Machine-learning estimates, not calculations

Calculations on an AlB2-type YSi2(10-10)/β′-TaRu(110) junction with ML-predicted r2SCAN+rVV10 yield a work of interfacial separation of 3.52 J/m2.
Calculations on a trigonal SrZn2As2(10-11)/orthorhombic CaCl2(010) junction with ML-predicted r2SCAN+rVV10 yield a work of interfacial separation of 0.4 J/m2.
Calculations on a hexagonal Cr2AlC(0001)/trigonal MgI2(0001) junction with ML-predicted r2SCAN+rVV10 (remark: this method failed a lab check: work of separation) yield a work of interfacial separation of 0.23 J/m2.
Calculations on a cubic SrPd2(110)/tetragonal Zr3Si(110) junction with ML-predicted r2SCAN+rVV10 yield a work of interfacial separation of 3.53 J/m2.